Pr2O2(CN2) (Ima2) was studied in ML-r2SCAN shifted to the HSE06 gap, where its refractive index at 589 nm (along c) equals 2.18. Within ML-r2SCAN, TiSSe (P4/mbm, #127) is found to have a lowest plasma frequency of 0.47 eV.